Approximate values from a learned model (not simulated directly).

ML-r²SCAN run on Y3Sc2Sn3 [P63/mcm] finished: single-crystal elastic constant C11 = 146 GPa
ML-r²SCAN+rVV10 run on AuRhNi2Sr10 [Cmmm] finished: single-crystal elastic constant C44 = 10.6 GPa
ML-r²SCAN run on Pd2AgAu3 [P4/mmm] finished: real relative permittivity (n² − k²) at 633 nm = -8.5
ML-r²SCAN run on AlFe4Si3 [P4/mmm] finished: mean sound speed = 5.55 km s⁻¹
ML-r²SCAN run on Al2Sn9W [P4/mmm] finished: absorptive part of the interband relative permittivity at 1 eV = 74
ML-r²SCAN run on ScAcO2S [P21/m], 300 K finished: heat-capacity-weighted anharmonic phonon linewidth as a percentage of frequency = 1.80
ML-HSE06+D3 run on Y2SnSe4 [C2/m] finished: predicted SOC-corrected band gap = 1.25 eV
ML-r²SCAN+rVV10 run on ordered Ga0.25Al0.75N [I-42m] finished: average volume per atom = 10.6 Å³/atom
ML-r²SCAN run on RhAl2Te2 [Immm] finished: absorptive part of the interband relative permittivity at 0.5 eV = 6.6
ML-r²SCAN run on La3Sr3B2 [P-1], neutral boron vacancy defect (Vac_B), B-rich conditions finished: unrelaxed formation energy E_f = 1.94 eV
ML-r²SCAN run on PoZrO4 [P2/c] finished: calculated density = 7.46 g/cc
ML-r²SCAN run on InZn3Au4Ca2 [P-4m2] finished: intensity reflection coefficient at 650 nm = 77.8 %
ML-r²SCAN shifted to the HSE06 gap + SOC run on Bi2Cs8Se [Immm] finished: birefringence at 589 nm = 0.30
ML-r²SCAN shifted to the HSE06 gap run on AlB3F12 [P63/m] finished: α_direct at λ = 589 nm = 0.0 per μm
ML-HSE06 run on TiGe3C4 [P3m1] finished: average volume per atom = 11.9 Å³/atom
ML-r²SCAN run on LiPO3 [P21/c] finished: electron DOS effective mass = 0.60 m0